ML estimates for known or invented materials (not calculations).

| compound | symmetry | case | method | defect formation energy E_form of a closely spaced antisite pair [eV] |
|---|---|---|---|---|
| LuCd2GeTe4S2 | P-1 | Ge and Te on each other's sites, charge: 0 | ML-r²SCAN | 1.76 |
| Sr4GeSiB4O14 | P-4 | Sr and B on each other's sites, charge: 0 | ML-r²SCAN | 5.35 |
| Y3Ti2Al6Pd12Au4 | P63/mmc | Pd and Al on each other's sites, charge: 0 | ML-r²SCAN | 1.14 |
| C12H20AuF6N4Sb | P-1 | F and N on each other's sites, charge: 0 | ML-r2SCAN+rVV10 | 2.58 |
| Y2Au4GaAl3 | P-4m2 | Y and Al on each other's sites, charge: 0 | ML-r²SCAN | 1.93 |
| Sn4Se3S | P-1 | S and Se on each other's sites, charge: 0 | ML-r2SCAN+rVV10 | 0.01 |
| KNa5AlAs3 | P21/c | Na and Al on each other's sites, charge: 0 | ML-r²SCAN | 1.33 |
| Ba5Bi3 | P63/mcm | Bi and Ba on each other's sites, charge: 0 | ML-r2SCAN+rVV10 | 4.47 |